Crystal; Symmetry; Method; Result
O6SSc2; C2/c; ML-r2SCAN meta-GGA; mean longitudinal polar phonon 69.7 meV
I6Na2O18Pb; R-3; ML-r2SCAN meta-GGA; isochoric specific heat at 298 K 0.407 J/(g K)